Surrogate-model predictions

theta-Al2O3, interstitial Fe next to interstitial H
functional: surrogate HSE06
remark: shallow levels aren't counted
energy of the +3/+2 transition above the valence band top: 1.48 eV

4H-SiC in P63mc, Al occupying one Si site with the N interstitial as its nearest neighbour
functional: ML-estimated HSE06
remark: shallow levels aren't counted
transition level for 0/-1 relative to the VBM: 1.71 eV

Hf0.5Zr0.5O2 in hafnia's polar orthorhombic form, with Hf and Zr in alternate (001) planes, Cu_Zr substitution paired with an Y_Zr substitution
functional: ML-predicted HSE06
remark: shallow levels aren't counted
position of the +1/0 level above the VBM: 0.62 eV

InGaZnO4 in P2/m, oxygen atom occupying an indium site next to an oxygen vacancy, an ordered alloy
functional: estimated HSE06
remark: shallow levels aren't counted
transition level above valence band (+2/+1): 1.4 eV

baddeleyite-type HfO2, 1NN complex of Be on the Hf sublattice with one Nb atom in place of a host Hf atom
functional: ML-predicted HSE06
remark: shallow levels aren't counted
transition level for -1/-2 relative to the VBM: 4.31 eV

zinc-blende InP, Sn on In's site next to Te on P's site
functional: ML-HSE06
remark: shallow levels aren't counted
(+2/0) level measured from the valence band maximum: 1.32 eV

α-quartz SiO2, Y_Si-H_i pair
functional: ML-HSE06
remark: shallow levels aren't counted
thermodynamic +2/+1 level above the valence band: 0.21 eV

bixbyite In2O3, single P atom replacing In adjacent to substitutional Be on the In site
functional: ML-estimated HSE06
remark: shallow levels aren't counted
transition level for +2/+1 relative to the VBM: 0.78 eV

hexagonal GaN, Al at a site normally held by Ga with As at a site normally held by Ga as its nearest neighbour
functional: surrogate HSE06
remark: shallow levels aren't counted
position of the +2/0 level above the VBM: 2.47 eV

diamond, Co interstitial as a nearest neighbour of a single Ba atom replacing C
functional: ML-predicted HSE06
remark: shallow levels aren't counted
(+2/+1) level measured from the valence band maximum: 0.22 eV